Q: What does ML-r2SCAN+rVV10 give for molybdenum monocarbide (11-20) deposited on hafnium(0001), lattice match 2 (remark: this method failed a lab check)?
A: The work per unit area to separate the interface into two free surfaces is 5.11 J m-2.

Task: estimate the ML-r2SCAN+rVV10 result for GST(0001) deposited on SiGe(110) (remark: this method failed a lab check).
Answer: work per unit area to separate the interface into two free surfaces 0.67 J m-2